{"formula": "orthorhombic Ge2LiN4Y", "sg": "No. 60", "xc": "ML-r2SCAN meta-GGA", "heat of formation [eV atom⁻¹]": -0.8}
{"formula": "SrZnPtSn2", "sg": "P4/nmm", "xc": "ML-r2SCAN meta-GGA", "heat of formation [eV atom⁻¹]": -0.7}
{"formula": "hexagonal AsSSn2Te", "sg": "No. 191", "xc": "ML-r2SCAN meta-GGA", "heat of formation [eV atom⁻¹]": -0.2}
{"formula": "monoclinic Au6Cd2KS4Si3", "sg": "No. 6", "xc": "ML-r2SCAN meta-GGA", "heat of formation [eV atom⁻¹]": -0.4}